Values estimated by a neural network for materials that may not exist:

ML-r2SCAN with HSE06 band edges run on orthorhombic Ca₂MgSb₂ in Cmc2₁, carbon at the antimony position (remark: further charges may be stable) finished: ε(1+/0) − Ev = 0.01 eV
ML-r2SCAN with hybrid band edges run on amorphous Zn0.9Hf0.1O0.67N0.29 on monolayer MoTe2 (remark: a learned potential made the glass; this method failed a lab check) finished: conduction-band offset ΔEc (insulator relative to the semiconductor) = 0.27 eV
ML-r2SCAN+D3 run on GaAsSbSeS glass (atomic ratio Ga:As:Sb:Se:S = 17:24:10:37:12) (remark: a learned potential made the glass) finished: estimated band gap excluding tail states = 1.60 eV
ML-r2SCAN+rVV10 run on SbSeS glass (atomic ratio Sb:Se:S = 27:48:25) (remark: a learned potential made the glass) finished: density (d) = 4.50 g/cm³
ML-r2SCAN+U run on monoclinic Ni₂Ga₂O₅ in Cm finished: hole effective mass = 4.2 m₀
ML-HSE06, on the structure from r2SCAN run on triclinic C₁₇H₁₅BrO₂S in P1̄ finished: electronic contribution to the relative permittivity at the HSE06 level = 2.95
ML-r2SCANh run on LiBaRuF6 in P21/c finished: static εr = 7.8
ML-r²SCAN run on Si–Ti–Ca–O–N glass (23 at.% Si, 12.5 at.% Ti, 4.8 at.% Ca, 26.8 at.% O and 32.8 at.% N) (remark: a learned potential made the glass) finished: ε(0) = 13.5
ML-r²SCAN run on largely disordered Tc₃Zr on amorphous Al₂O₃ (remark: a learned potential made the glass) finished: work of separation with slabs frozen at the interface geometry = 3.34 J m-2
ML-r²SCAN run on hexagonal NbMoN₂ in P6̄m2, neutral nitrogen vacancy defect, N-rich finished: defect formation enthalpy ΔHf = 1.10 eV
ML-r²SCAN run on triclinic BiRu₂O₅(001) in P1̄ finished: work function = 3.82 eV
ML-r²SCAN run on Bi₃Mn on amorphous HfSiO₄ (remark: a learned potential made the glass) finished: work of separation with slabs frozen at the interface geometry = 0.11 J m-2
ML-r2SCAN+rVV10 with HSE06 band edges run on cubic YP (100)/orthorhombic Sr₃GeO (100) interface (remark: this method failed a lab check) finished: n-type Schottky barrier = 1.03 eV
ML-HSE06 run on monoclinic Sc₄IrBi in P2₁/m finished: estimated VBM–CBM gap = 0.00 eV
ML-r²SCAN run on K3Na2YP6O19 in P-1 finished: bulk modulus K = 37.6 GPa
ML-r2SCAN+rVV10 run on trigonal Rh₃Pt₃Sn₂As₄ in P3̄m1, neutral platinum vacancy defect, Pt-rich finished: defect formation enthalpy ΔHf = 0.97 eV
ML-r²SCAN run on rhombohedral La₂Th₂UO₁₀(011̄5) in R3̄m finished: ionization energy = 5.97 eV
ML-r2SCAN+rVV10 run on Ge–Ga–Sn–Zn–O glass (14.1 at.% Ge, 10 at.% Ga, 6.7 at.% Sn, 6.3 at.% Zn and 62.9 at.% O) (remark: a learned potential made the glass) finished: formation energy per atom = -1.77 eV/atom
ML-r2SCAN with HSE06's shift run on amorphous Sn80In13Zn7 oxide (remark: a learned potential made the glass; this method failed a lab check) finished: estimated optical band gap (Tauc) = 2.14 eV
ML-r2SCAN+rVV10 run on La2ZnNiS6 in Pmc21 finished: bulk modulus K = 77 GPa
ML-r2SCAN+rVV10 run on tetragonal SnO₂ (110)/monoclinic Bi₂O₃ (010) junction (remark: this method failed a lab check) finished: work of interfacial separation = 1.08 J m-2
ML-GGA-PBEsol run on monoclinic Ba₆Ag₃N(010) in P2₁/c finished: surface energy σ = 0.39 J m-2
ML-r2SCAN on a learned potential's paths run on Pt3Ni in Pm-3n, Pt migration by the vacancy mechanism, path: the easiest finished: activation energy for migration = 1.03 eV
ML-r2SCAN+U run on Li19Ti2Mn4Bi4O27 in P-1 finished: average electron effective mass = 3.1 m₀